ML-DFT-r2SCAN gives Ba6IrAu2 (space group Pnnm) a rms Fermi velocity of 2.99 ×10⁵ m/s.
ML-DFT-r2SCAN predicts that Hf3Ti2V11Sn3Ge8 (space group P63/mcm) has a rms Fermi velocity of 1.78 ×10⁵ m/s.
ML-DFT-r2SCAN predicts that LaMn2Si2B (space group P4/mmm) has a rms Fermi velocity of 3.51 ×10⁵ m/s.
ML-r²SCAN+rVV10 predicts that InTi4As8 (space group R-3m) has a rms Fermi velocity of 3.99 ×10⁵ m/s.
ML-DFT-r2SCAN predicts that CaY2Pt9 (space group P4/mmm) has a rms Fermi velocity of 4.08 ×10⁵ m/s.
ML-DFT-r2SCAN gives Zr3CuAl5 (space group P-62m) a rms Fermi velocity of 3.66 ×10⁵ m/s.
ML-DFT-r2SCAN predicts that VPdRhIr (space group Pmmm) has a rms Fermi velocity of 3.95 ×10⁵ m/s.
ML-DFT-r2SCAN gives CaY2Sn (space group Cmcm) a rms Fermi velocity of 2.62 ×10⁵ m/s.
ML-DFT-r2SCAN gives Ba2RhPtZn6 (space group Fm-3m) a rms Fermi velocity of 5.66 ×10⁵ m/s.
ML-DFT-r2SCAN predicts that PtIn3Au2 (space group Cmmm) has a rms Fermi velocity of 11.3 ×10⁵ m/s.
ML-DFT-r2SCAN predicts that BaAg2BS4 (space group P-43m) has a rms Fermi velocity of 2.61 ×10⁵ m/s.
ML-DFT-r2SCAN predicts that CdIn (space group Pm-3m) has a rms Fermi velocity of 14.3 ×10⁵ m/s.